Surrogate-model predictions

At the ML-predicted HSE06 hybrid DFT level, Ta_{i} migration in tungsten disulfide (P63/mmc) (bulk 2H, net charge 0) shows a migration barrier of 1.6 eV.

At the ML-HSE06 hybrid DFT level, La on Ge's site next to interstitial C in diamond-cubic Ge (Fd-3m) shows a binding energy of the complex ((La_{Ge}–C_{i})^0 from La_{Ge}^-1 + C_{i}^+1, positive if bound) of 1.12 eV.